Properties predicted by machine learning

[ML-DFT (r2SCAN)] Ga1 Mg1 Ru1 Ta1 in F-43m: average LO phonon energy = 29 meV
[ML-DFT (r2SCAN)] Ag2 Ge1 O3 in P212121: average LO phonon energy = 38 meV
[ML-DFT (r2SCAN)] Ba1 Ge1 Se3 in P212121: average LO phonon energy = 15 meV
[ML-r2SCAN+rVV10 and r2SCAN] Ag1 Cl6 Cs2 La1 in Fm-3m: average LO phonon energy = 21 meV
[ML-DFT (r2SCAN)] Bi3 S6 Y1 in R-3m: average LO phonon energy = 28 meV
[ML-r2SCAN+rVV10 and r2SCAN] Cl1 H1 Hg1 O4 in Pbcm: average LO phonon energy = 31 meV
[ML-r2SCAN+rVV10 and r2SCAN] LuS2 in Immm: average LO phonon energy = 34 meV
[ML-r2SCAN+rVV10 and r2SCAN] C24H16F4N2O4 in P-1: average LO phonon energy = 52 meV
[ML-r2SCAN+rVV10 and r2SCAN] CsSmMnSe3 in Ccc2: average LO phonon energy = 21 meV
[ML-DFT (r2SCAN)] Bi2 Mn2 O16 W3 in R3m: average LO phonon energy = 55 meV
[ML-r2SCAN+rVV10 and r2SCAN] K2SnF6 in P21/c: average LO phonon energy = 33 meV
[ML-DFT (r2SCAN)] neighborite (NaMgF3): average LO phonon energy = 53 meV
[ML-DFT (r2SCAN)] O6 Sn1 Y2 Zn1 in R3: average LO phonon energy = 65 meV
[ML-r2SCAN+rVV10 and r2SCAN] Ba2GaAlSe5 in Cmc21: average LO phonon energy = 22 meV
[ML-DFT (r2SCAN)] F4 Pd1 in Fdd2: average LO phonon energy = 62 meV
[ML-r2SCAN+rVV10 and r2SCAN] Al1 Ce1 Li2 Mg2 Sb1 Se5 in Pmm2: average LO phonon energy = 30 meV